# ML estimates for real and hypothetical materials (not simulated directly)

[ML-r2SCAN+rVV10 and r2SCAN] Ag2 S2 Sr1 [P-3m1]: polaron mass for holes = 1.26 m0
[ML-r²SCAN] Ba1 P2 Zn2 [P-3m1]: polaron mass for holes = 0.38 m0